Estimated by a model fitted to DFT

* β-Ga2O3 [C2/m], complex of a Mn_Ga substitution and W in place of one Ga atom: surrogate HSE06 (remark: shallow levels aren't counted) location of ε(+3/+2) above the valence band edge 1.54 eV